Surrogate-model predictions

cassiterite (SnO2), nearest-neighbor pair of zinc replacing a tin atom and sulfur in place of one oxygen atom
functional: estimated HSE06
complex binding energy, S_O(+2) + Zn_Sn(-2) → S_O–Zn_Sn(0): 2.7 eV